# Properties predicted by machine learning for possibly hypothetical materials (not simulated directly)

[ML-r2SCAN] Ca3Mg4Ga4 [Immm]: average acoustic velocity = 3.25 km/s
[ML-r2SCAN] Cr2Rh3Cu [P4/mmm]: average acoustic velocity = 3.39 km/s
[ML-r2SCAN] YRhCuSi₂ [I4̄m2, No. 119]: average acoustic velocity = 3.56 km/s
[ML-r2SCAN+rVV10] Ta₂TiTe₆ [C2/m, No. 12]: average acoustic velocity = 1.86 km/s
[ML-r2SCAN] ScTi₂NiIr₂Ga₃ [Amm2, No. 38]: average acoustic velocity = 3.14 km/s
[ML-r2SCAN] HoVGe [P4/nmm, No. 129]: average acoustic velocity = 2.97 km/s
[ML-r2SCAN] Bi₂(SO₄)₃ (dibismuth trisulfate) [P2₁/c, No. 14]: average acoustic velocity = 2.50 km/s
[ML-r2SCAN] CuAlW₂O₈ [C2/c, No. 15]: average acoustic velocity = 3.26 km/s
[ML-r2SCAN] Sr₂Au₄In₃Sn [P4̄m2, No. 115]: average acoustic velocity = 1.48 km/s
[ML-r2SCAN] Y₈MgZr₂ [C2/m, No. 12]: average acoustic velocity = 2.45 km/s
[ML-r2SCAN+U] Ca₃Mn₂Ge₃O₁₂ (calcium manganese germanium garnet) [F23, No. 196]: average acoustic velocity = 4.24 km/s
[ML-r2SCAN+rVV10] Mg₆Mn₃CdHg₂Se₁₂ [P1̄, No. 2]: average acoustic velocity = 2.00 km/s
[ML-r2SCAN+rVV10] Ba8AlSN [C2/c]: average acoustic velocity = 1.44 km/s
[ML-r2SCAN] Ca₃PdAg [P2₁/c, No. 14]: average acoustic velocity = 2.11 km/s
[ML-r2SCAN] Pb₃AgNb₂O₉ [P3̄m1, No. 164]: average acoustic velocity = 2.49 km/s
[ML-r2SCAN] Cu₃CoAu₂ [P4/mmm, No. 123]: average acoustic velocity = 2.03 km/s
[ML-r2SCAN] NaAu3Si2 [Imm2]: average acoustic velocity = 1.84 km/s
[ML-r2SCAN] Er₄NiPd₃ [Pm, No. 6]: average acoustic velocity = 1.85 km/s
[ML-r2SCAN] NaAl₃AsS₅ [P2/m, No. 10]: average acoustic velocity = 3.46 km/s
[ML-r2SCAN] LiBaGa₃N₄ [P2/m, No. 10]: average acoustic velocity = 4.05 km/s
[ML-r2SCAN] ordered Sr₀.₆Ca₀.₄O [R3̄m, No. 166]: average acoustic velocity = 4.25 km/s
[ML-r2SCAN] PdInCu [I4mm, No. 107]: average acoustic velocity = 1.93 km/s
[ML-r2SCAN] ZnPt₂RhO₆ [Cmmm, No. 65]: average acoustic velocity = 2.96 km/s
[ML-r2SCAN] SrCuHf [P4/nmm, No. 129]: average acoustic velocity = 2.00 km/s
[ML-r2SCAN] Hf₁₂NiP₄N [R3̄m, No. 166]: average acoustic velocity = 2.99 km/s
[ML-r2SCAN+rVV10] Sr₂MgSb₂ [Cmc2₁, No. 36]: average acoustic velocity = 2.45 km/s
[ML-r2SCAN] Ba2Zn12Sn7 [P-3]: average acoustic velocity = 2.03 km/s
[ML-r2SCAN] HfMg2CoAu2Al3 [Amm2]: average acoustic velocity = 2.78 km/s
[ML-r2SCAN] MgIn₅H₁₂Au₁₅ [I4/mmm, No. 139]: average acoustic velocity = 1.31 km/s
[ML-r2SCAN+rVV10] La₆Sb₂Ca₃S [C2/m, No. 12]: average acoustic velocity = 2.31 km/s
[ML-r2SCAN+U] CaGe₄V₂O₁₂ [P1̄, No. 2]: average acoustic velocity = 3.83 km/s
[ML-r2SCAN] Ti2Zn2NiAg12 [I-42m]: average acoustic velocity = 2.13 km/s